Estimates from a network trained on simulations for real and hypothetical materials (not simulated directly):

Ba0.5Sr0.5Ti0.5Ge0.5O3/Ba0.5Ca0.5Hf0.75Ge0.25O3 on Ca0.5Pb0.5TiO3(001)
functional: an ML model of a dielectric-dependent hybrid + SOC
remark: this method failed a lab check
valence band lineup (Ba0.5Sr0.5Ti0.5Ge0.5O3 measured from Ba0.5Ca0.5Hf0.75Ge0.25O3): 0.48 eV

Ti3Zn3O [Fd-3m]
functional: ML-DFT-r2SCAN
shear modulus: 96 GPa

crystalline Mo3TaC4 gate on a-ZrO2, interfacial oxygen 4.5 nm⁻²
functional: ML-DFT-r2SCAN
remark: a learned potential made the glass; this method failed a lab check
effective gate work function φ_m,eff: 4.10 eV

monoclinic Ba2Bi2O2Te3 [C2/m], (20-1) slab
functional: ML-DFT-r2SCAN
IP: 4.94 eV

Ba2HfOS3 [P4/nmm], (211) surface
functional: ML-DFT-r2SCAN
surface energy σ: 0.69 J/m^2

cubic Co2MnGa(110)/tetragonal Ca4Sb2O(001) stack
functional: ML-r2SCAN+rVV10
remark: this method failed a lab check
ideal work of separation: 1.37 J/m^2

tetragonal CuIr3Sc2 [P4/mmm]
functional: ML-DFT-r2SCAN
ΔE_f: -0.70 eV atom⁻¹

interface between Sr5Si3 and beryllium telluride (110)
functional: ML-r2SCAN with HSE06 band edges
remark: this method failed a lab check
n-SBH: 1.31 eV

double-layer Li3TeO3(OH)
functional: ML-r2SCAN+rVV10
remark: this method failed a lab check
W_sep: 0.290 J/m^2

Ag2W2O7 [P-1], N on O's site
functional: ML-DFT-HSE06
remark: further charges may be stable
trap level E_t − E_v (0/+): 0.29 eV

cobalt(10-10) contact to monolayer zirconium nitride chloride
functional: ML-r2SCAN+rVV10
W_ad (unrelaxed): 0.44 J/m^2

monoclinic C12H14N2O4SSr [C2/c]
functional: ML-r2SCAN+rVV10
ΔE_f: -0.43 eV atom⁻¹

trigonal SeTeW [P-3m1], temperature: 300
functional: ML-DFT-r2SCAN
r2SCAN-BTE orientationally averaged lattice thermal conductivity at room temperature in the isotopically pure limit: 24.8 W/(m K)

monoclinic AuLa4SeTe2 [P2/m], neutral V_Se, Se-rich
functional: ML-r2SCAN+rVV10
formation energy E_f: 5.18 eV

Zr0.53Hf0.24Nb0.23Ox glass
functional: ML-r2SCAN+rVV10
remark: a learned potential made the glass
mass density ρ_m: 6.23 g/cm³

crystalline Ta3Pt gate on a-ZrO2, interfacial oxygen 4.5 nm⁻²
functional: ML-DFT-r2SCAN
remark: a learned potential made the glass; this method failed a lab check
effective gate work function φ_m,eff: 3.92 eV

hexagonal tungsten disulfide (0001)/Ga2Te2Se(0001) (R-3m) heterointerface
functional: ML-r2SCAN+rVV10 with HSE06 band edges
valence band lineup (WS2 measured from Ga2Te2Se): -0.07 eV

ScBi3Se6 [R-3m]
functional: ML-r2SCAN+rVV10
m_h: 0.63 mₑ

a-B2O3 deposited on Ga2AsP
functional: ML-r2SCAN with hybrid band edges
remark: a learned potential made the glass; this method failed a lab check
conduction band lineup (B2O3 measured from Ga2AsP): 3.90 eV

Ge–Se glass (47 at.% Ge and 53 at.% Se)
functional: ML-r2SCAN+D3
remark: a learned potential made the glass
ΔE_form: -0.15 eV atom⁻¹

orthorhombic AgCaO4V [Pnma], vanadium-on-Ca antisite defect
functional: ML-r2SCAN with HSE06 band edges
remark: further charges may be stable
trap level E_t − E_v (-/0): 3.33 eV

interface between TaNi3 and Cd2SeTe(001)
functional: ML-r2SCAN with HSE06 band edges
remark: this method failed a lab check
n-SBH: 0.15 eV

Mg3W gate on a-SiO2
functional: ML-DFT-r2SCAN
remark: a learned potential made the glass
W_sep (unrelaxed): 1.26 J/m^2

BeCdTe2 [Pmn21], Cu on Cd's site, in the growth that favours it most
functional: ML-r2SCAN with HSE06 band edges
remark: further charges may be stable
defect formation energy E^f for a mid-gap Fermi level: -0.42 eV